Ge2SiS4 (P21/c), substitutional Al impurity at the Si site (Al_{Si}) by ML-r²SCAN+rVV10 with HSE06 band edges (remark: further charges may be stable) → acceptor ionization energy (0/-) 0.54 eV